Formula & Space group & Functional & B$_{0}$ [GPa] \\
\hline
NaLiAl$_{4}$PtRh & Fm$\bar{3}$m & ML-DFT-r2SCAN & 101 \\
Li$_{4}$Be$_{3}$(PO$_{4}$)$_{3}$Br & P$\bar{4}$3n & ML-DFT-r2SCAN & 76 \\
Sr3PtZn2 & Pnma & ML-DFT-r2SCAN & 29.3 \\
Ti$_{4}$NbPo$_{3}$SbO$_{18}$ & P2/c & ML-DFT-r2SCAN & 93 \\
CaLu3Sc2Cu2Si4Pd3 & P3 & ML-DFT-r2SCAN & 102 \\
AlGa$_{3}$Re$_{2}$B$_{8}$Os$_{6}$ & R3m & ML-DFT-r2SCAN & 293 \\
Ca$_{3}$Ce$_{3}$(BO$_{3}$)$_{5}$ & P6$_{3}$mc & ML-DFT-r2SCAN & 116 \\
IrAsSe & R$\bar{3}$ & ML-r2SCAN+rVV10 & 172 \\